Approximate values from a learned model for materials that may not exist (not simulated directly):

When CaSr₂MnSe₄ (Cmcm) is calculated with ML-r2SCAN+rVV10 shifted to the HSE06 gap, the birefringence in the long-wavelength limit is 0.022.
When K₂SrMgF₆ (P2₁/c) is calculated with ML-r2SCAN shifted to the HSE06 gap, the birefringence in the long-wavelength limit is 0.0017.
We ran ML-r2SCAN+rVV10 shifted to the HSE06 gap on C₂₂H₃₆NbN₆O₁₂ (P1̄) and found that its birefringence in the long-wavelength limit is 0.25.
We ran ML-r2SCAN+rVV10 shifted to the HSE06 gap on CuSnO₃ (P2₁/c) and found that its birefringence in the long-wavelength limit is 0.12.
When RbK₅H₆ (C2/m) is calculated with ML-r2SCAN shifted to the HSE06 gap, the birefringence in the long-wavelength limit is 0.0010.
When Rb2LiBi (P63/mmc) is calculated with ML-r2SCAN+rVV10 shifted to the HSE06 gap, the birefringence in the long-wavelength limit is 0.13.
We ran ML-r2SCAN shifted to the HSE06 gap on Ag₃Sr₂NpO₆ (C2/m) and found that its birefringence in the long-wavelength limit is 0.08.
We ran ML-r2SCAN+rVV10 shifted to the HSE06 gap on MgIn2SeS3 (P1) and found that its birefringence in the long-wavelength limit is 0.03.
When TeVO₂Cl₂ (Pmm2) is calculated with ML-r2SCAN+U+rVV10 shifted to the HSE06 gap, the birefringence in the long-wavelength limit is 0.21.
When Sc₄Ti₆Al₅Sn₅Pd₁₀ (R3m) is calculated with ML-r2SCAN shifted to the HSE06 gap, the birefringence in the long-wavelength limit is 0.06.
When P₁₀H₁₁AsO₃ (P3̄) is calculated with ML-r2SCAN+rVV10 shifted to the HSE06 gap, the birefringence in the long-wavelength limit is 0.14.
We ran ML-r2SCAN+rVV10 shifted to the HSE06 gap on PdRuBr₆ (C2/m) and found that its birefringence in the long-wavelength limit is 0.5.
When Ba2Mn2OPo2F2 (I4/mmm) is calculated with ML-r2SCAN shifted to the HSE06 gap, the birefringence in the long-wavelength limit is 0.17.
We ran ML-r2SCAN+rVV10 shifted to the HSE06 gap on FrK2Cu3As2 (R-3m) and found that its birefringence in the long-wavelength limit is 0.13.
When Ti₆Sn₂Bi₇Pd₃O₃₂ (P1) is calculated with ML-r2SCAN shifted to the HSE06 gap, the birefringence in the long-wavelength limit is 0.14.
We ran ML-r2SCAN+rVV10 shifted to the HSE06 gap on Cs₂BeTe₂ (Cmce) and found that its birefringence in the long-wavelength limit is 0.11.
We ran ML-r2SCAN shifted to the HSE06 gap on AgSm2IrO6 (P21/c) and found that its birefringence in the long-wavelength limit is 0.3.
When C₂H₁₀GaN (C2/c) is calculated with ML-r2SCAN+rVV10 shifted to the HSE06 gap, the birefringence in the long-wavelength limit is 0.03.
When TiTcSe2S2 (P-6m2) is calculated with ML-r2SCAN+rVV10 shifted to the HSE06 gap, the birefringence in the long-wavelength limit is 1.2.
When BaCa3Ge12Te12S4 (Pm) is calculated with ML-r2SCAN shifted to the HSE06 gap, the birefringence in the long-wavelength limit is 0.6.
When RbCu2BiS4 (P3221) is calculated with ML-r2SCAN+rVV10 shifted to the HSE06 gap, the birefringence in the long-wavelength limit is 0.23.
When As₃C(PO₄)₄ (Pm) is calculated with ML-r2SCAN+U shifted to the HSE06 gap, the birefringence in the long-wavelength limit is 0.09.
When Ca4Co4O11 (P1) is calculated with ML-r2SCAN+U shifted to the HSE06 gap, the birefringence in the long-wavelength limit is 0.3.
We ran ML-r2SCAN+rVV10 shifted to the HSE06 gap on K3RbLaSc3Te4Se4 (P-1) and found that its birefringence in the long-wavelength limit is 0.23.
When Sr₅Zr₃In₂Cu₂P₄₆ (Cmmm) is calculated with ML-r2SCAN shifted to the HSE06 gap, the birefringence in the long-wavelength limit is 0.13.
When HfZrAs₁₆O₃₆ (C2/c) is calculated with ML-r2SCAN shifted to the HSE06 gap, the birefringence in the long-wavelength limit is 0.05.
When Tl₄SnTe₄ (C2/c) is calculated with ML-r2SCAN+rVV10 shifted to the HSE06 gap, the birefringence in the long-wavelength limit is 0.13.
When CsHg(NO₃)F₂ (P6₃/mmc) is calculated with ML-r2SCAN shifted to the HSE06 gap, the birefringence in the long-wavelength limit is 0.13.
When MnGe₆S₆O₂ (Cmce) is calculated with ML-r2SCAN+rVV10 shifted to the HSE06 gap, the birefringence in the long-wavelength limit is 0.22.
We ran ML-r2SCAN+rVV10 shifted to the HSE06 gap on C₁₈H₁₆N₂PtSe₂ (Cc) and found that its birefringence in the long-wavelength limit is 0.3.
We ran ML-r2SCAN+rVV10 shifted to the HSE06 gap on B₁₃H₁₄Co (Pc) and found that its birefringence in the long-wavelength limit is 0.15.
When Cu₂BrClF₁₀ (P1̄) is calculated with ML-r2SCAN+rVV10 shifted to the HSE06 gap, the birefringence in the long-wavelength limit is 0.4.